Estimated by a model fitted to DFT

{"formula": "I4/mcm Mo5Si3(110)/I4/mmm Hf3Te2(001) junction", "xc": "ML-r2SCAN+rVV10", "work of interfacial separation [J/m2]": 1}
{"formula": "P-421c Pd4S(001)/I4/mmm MoSi2(001) junction", "xc": "ML-r2SCAN+rVV10", "work of interfacial separation [J/m2]": 4.5}